Estimates for ideal, clean interfaces

| formula | functional | separation work [J m⁻²] |
|---|---|---|
| tetragonal MgH₂(100) grown on rhombohedral ZnSnO₃(11-20) | ML-predicted r2SCAN+rVV10 | 2.51 |